## a-Te74Si21S5
ML-HSE results
remark: a learned potential made the glass
estimated gap without tail states: 1.57 eV

## MgSe0.875Te0.125/In0.4375Ga0.5625As0.75Sb0.25 on InP(001)
ML-HSE06 with spin–orbit coupling results
remark: this method failed a lab check
electron barrier from the first layer into the second: -0.92 eV

## trigonal CaAgAlF6 [P-31c, trigonal]
ML-r²SCAN results
shear modulus: 18.3 GPa

## a-Si0.62Al0.38O0.34N0.98
ML-r2SCAN+rVV10 results
remark: a learned potential made the glass
Young's modulus: 215 GPa

## a-As52Ge29Se10Ga9
ML-r2SCAN+D3 results
remark: a learned potential made the glass
formation energy: -0.10 eV/atom

## monoclinic AuAg2Sn4 [C2/m, monoclinic]
ML-r2SCAN+rVV10 results
shear modulus: 21.0 GPa

## cubic MgRhTe [F-43m, cubic]
ML-r²SCAN results
phonon-limited resistivity at 300 K: 18.3 μΩ cm

## molybdenum(110) bonded to molybdenum trioxide (100)
ML-r2SCAN+rVV10 with HSE06 band edges results
electron barrier: 0.34 eV

## tetragonal Sc2Al3 [I4/mmm, tetragonal]
ML-r2SCAN, from the Fermi surface results
mean plasma frequency: 4.16 eV

## TlGaO3 [R3m], Tl migration by the vacancy mechanism, charge: 3, path: the easiest
ML-HSE06 on a learned potential's paths results
migration barrier: 1.67 eV

## orthorhombic Y18Cu2C9Se10 [Amm2, orthorhombic]
ML-r²SCAN results
formation energy: -1.35 eV per atom

## trigonal Rb2Sc4O7 [P-31m, trigonal]
ML-HSE results
estimated band gap: 5.46 eV

## orthorhombic Y2Te3 [Fddd, orthorhombic], vacancy-mediated yttrium self-diffusion, ion charge: 3, path: the easiest
ML-r2SCAN+rVV10 on a learned potential's paths results
migration barrier: 1.31 eV

## amorphous Ti0.5Sn0.5O1.71N0.19 deposited on gallium nitride
ML-r2SCAN with hybrid band edges results
remark: a learned potential made the glass; this method failed a lab check
electron barrier: 0.17 eV

## monoclinic Th2AlC2 [C2, monoclinic]
ML-r²SCAN results
shear modulus: 62 GPa

## BiSc0.5Al0.5O3/potassium tantalate interface, coherently strained to (001)-oriented SrTiO3
an ML model of a dielectric-dependent hybrid with spin–orbit coupling results
remark: this method failed a lab check
electron barrier from the first layer into the second: -0.29 eV

## zirconium monogermanide/gallium arsenide (001)
ML-r²SCAN results
interface energy: 0.43 J/m²

## kagome CoSn(10-10)/titanium dioxide (112) [I41/amd] interface
ML-r2SCAN+rVV10 results
remark: this method failed a lab check
work of separation: 1.04 J/m²

## Y3SbS [C2/c], (010) surface
ML-r²SCAN results
surface energy: 0.88 J/m²

## monoclinic Pa2Fe2CuSbSe7 [C2/m, monoclinic], copper antisite on the protactinium site
ML-r2SCAN with HSE06 band edges results
remark: further charges may be stable
transition level above valence band (0/-1): 0.28 eV

## a-Ge30As29Te24Ni17
ML-r2SCAN with HSE06's shift results
remark: a learned potential made the glass; this method failed a lab check
estimated Tauc gap: 0.82 eV

## amorphous silica with a LaMg metal gate
ML-r²SCAN results
remark: a learned potential made the glass
unrelaxed work of separation: 2.40 J/m²

## VPd3/silicon(111)
ML-r2SCAN with HSE06 band edges results
remark: this method failed a lab check
electron barrier: 0.64 eV

## amorphous SiO2–HfO2 dielectric stack whose Ge–Nb–O interlayer contains 10.9×10¹⁴ cations per square centimetre (50% Ge and 50% Nb)
ML-r²SCAN results
remark: a learned potential made the glass; this method failed a lab check; the HfO2 is largely crystalline
threshold shift: -0.155 V

## tetragonal Mn2Pd [I4/mcm, tetragonal]
ML-r²SCAN results
estimated band gap: 0.00 eV

## monoclinic titanium trisulfide (001)/cubic silicon(100) stack
ML-r2SCAN+rVV10 with HSE06 band edges results
valence offset (film less substrate): 0.03 eV

## a-SiO2-ZnO (molar ratio 78:22)
ML-r2SCAN+rVV10 results
remark: a learned potential made the glass
formation energy: -2.72 eV/atom

## SrDy2S4 [Pnma]
ML-HSE results
remark: 4f levels left out
estimated band gap: 2.66 eV

## tetragonal AgZnGaS3 (001) [I-42d, tetragonal]
ML-r²SCAN results
surface energy: 0.59 J/m²

## LiNiPO4 [Pnma]
ML-HSE results
estimated band gap: 5.44 eV

## cubic Nd3Ni6Ga2 [Im-3m, cubic]
ML-r²SCAN results
bulk modulus: 99 GPa

## a-Hf93H7 (2.364 g/cc)
ML-r2SCAN+rVV10 results
remark: a learned potential made the glass
Young's modulus: 93 GPa